Crystal  Space group  Theory  Phonon-limited resistivity at 300 K [μΩ cm]
VNi3  P2/m  ML-r2SCAN meta-GGA  21
hexagonal LuZr$_{3}$Be$_{4}$Ge$_{3}$Si  P-6m2  ML-r2SCAN meta-GGA  18
rhombohedral BaSrIr$_{4}$O$_{10}$  R-3m  ML-r2SCAN meta-GGA  83
HfZr12Mn2Fe3  C2/m  ML-GGA-PBEsol  166